Machine-learning estimates, not calculations

* P-31c Ti6O(0001) on R-3m Bi4Se3(0001): ML-predicted r²SCAN+rVV10 work of separation (WoS) 2.96 J m⁻²
* Ba$_3$SnO(110) (Pm$\bar{3}$m) deposited on yttrium fluoride (010) (Pnma): ML-predicted r²SCAN+rVV10 (remark: this method failed a lab check: work of separation) work of separation (WoS) 0.37 J m⁻²
* palladium monotelluride (10$\bar{1}$0) (P6$_3$/mmc) deposited on Ca$_3$SnO(110) (Pm$\bar{3}$m): ML-predicted r²SCAN+rVV10 (remark: this method failed a lab check: work of separation) work of separation (WoS) 1.33 J m⁻²
* P63/mmc MoTe2(0001) on R-3 MgPSe3(0001): ML-predicted r²SCAN+rVV10 work of separation (WoS) 0.3 J m⁻²
* potassium sulfide (111) (Fm$\bar{3}$m) deposited on beryllium oxide (10$\bar{1}$0) (P6$_3$mc): ML-predicted r²SCAN+rVV10 work of separation (WoS) 0.48 J m⁻²
* AuSn(0001) (P6$_3$/mmc) deposited on aluminum antimonide (111)B (F$\bar{4}$3m): ML-predicted r²SCAN+rVV10 (remark: this method failed a lab check: work of separation) work of separation (WoS) 1.8 J m⁻²
* titanium trialuminide (112) (I4/mmm) deposited on strontium nitride iodide (10$\bar{1}$4) (R$\bar{3}$m): ML-predicted r²SCAN+rVV10 (remark: this method failed a lab check: work of separation) work of separation (WoS) 0.85 J m⁻²
* Fm-3m NiO(100) on Fm-3m Mg2Sn(110): ML-predicted r²SCAN+rVV10 work of separation (WoS) 0.7 J m⁻²
* P63/mcm Y5Ge3(0001) on R-3m PdCoO2(0001): ML-predicted r²SCAN+rVV10 work of separation (WoS) 4.79 J m⁻²
* Gd$_2$BiO$_2$(103) (I4/mmm) deposited on TbHg(100) (Pm$\bar{3}$m): ML-predicted r²SCAN+rVV10 work of separation (WoS) 2.01 J m⁻²
* lanthanum hexaboride (111) (Pm$\bar{3}$m) deposited on CaPdF$_6$(11$\bar{2}$0) (R$\bar{3}$): ML-predicted r²SCAN+rVV10 (remark: this method failed a lab check: work of separation) work of separation (WoS) 2.43 J m⁻²
* P-6m2 WC(11-20) on R-3m Bi2GeTe4(0001): ML-predicted r²SCAN+rVV10 (remark: this method failed a lab check: work of separation) work of separation (WoS) 1.26 J m⁻²
* platinum(001) in contact with ζ-Fe2N-type ditungsten carbide (101): ML-predicted r²SCAN+rVV10 (remark: this method has passed no lab check, and failed one on pairs that react) interfacial cleavage energy 4.91 J m⁻²
* Fd-3m HfMo2(100) on Cmce CoGe2(111): ML-predicted r²SCAN+rVV10 work of separation (WoS) 4.22 J m⁻²
* Fm-3m Al(111) on I4/mcm Ta5Ge3(101): ML-predicted r²SCAN+rVV10 work of separation (WoS) 2.82 J m⁻²
* tin(101) (I4$_1$/amd) deposited on magnesium telluride (10$\bar{1}$0) (P6$_3$mc): ML-predicted r²SCAN+rVV10 (remark: this method failed a lab check: work of separation) work of separation (WoS) 0.47 J m⁻²
* hafnium diselenide (0001) (P$\bar{3}$m1) deposited on SrCuAs(0001) (P6$_3$/mmc): ML-predicted r²SCAN+rVV10 work of separation (WoS) 0.85 J m⁻²
* TaRu(101) (P4/mmm) deposited on BaAgP(10$\bar{1}$0) (P6$_3$/mmc): ML-predicted r²SCAN+rVV10 (remark: this method failed a lab check: work of separation) work of separation (WoS) 1.81 J m⁻²
* tantalum dioxide (100) (P4$_2$/mnm) deposited on barium calcium tungstate (101) (I4/m): ML-predicted r²SCAN+rVV10 (remark: this method failed a lab check: work of separation) work of separation (WoS) 1.56 J m⁻²
* Im-3m V(100) on I4/mmm Y2BiO2(103): ML-predicted r²SCAN+rVV10 work of separation (WoS) 2.19 J m⁻²
* Mg$_2$PN$_3$(100) (Cmc2$_1$) deposited on MgB$_9$N(0001) (R$\bar{3}$m): ML-predicted r²SCAN+rVV10 work of separation (WoS) 1.44 J m⁻²
* FeCo(110) (Pm$\bar{3}$m) deposited on lead(110) (Fm$\bar{3}$m): ML-predicted r²SCAN+rVV10 work of separation (WoS) 2.05 J m⁻²
* copper germanium sulfide (010) (Cc) deposited on Ba$_2$ZnSb$_2$(010) (Ibam): ML-predicted r²SCAN+rVV10 work of separation (WoS) 0.8 J m⁻²
* zirconium monogermanide (001) (Pnma) deposited on tungsten(110) (Pm$\bar{3}$n): ML-predicted r²SCAN+rVV10 work of separation (WoS) 4.09 J m⁻²